Surrogate-model predictions

With ML-predicted HSE06, we obtain for a Se_O substitution paired with a nickel interstitial in monoclinic HfO2 (P21/c) a binding energy (positive if they attract) (Se_O(0) + Ni_i(+1) → Se_O–Ni_i(+1)) of 0.49 eV. With estimated HSE06, we obtain for Cr on Si's site next to interstitial Na in 3C-SiC (F-43m) a binding energy, neutral complex from neutral partners of 0.33 eV. Calculations on a nearest-neighbor pair of an extra, interstitial F atom and a Be_i interstitial in wurtzite GaN (P63mc) with ML-HSE06 yield a complex binding energy with E_F at mid-gap of 1.62 eV. Calculations on the Se_O-O_i complex in α-Al2O3 (R-3c) with surrogate HSE06 yield a binding energy (positive if they attract) (Se_O(+2) + O_i(+1) → Se_O–O_i(+3)) of 1.06 eV.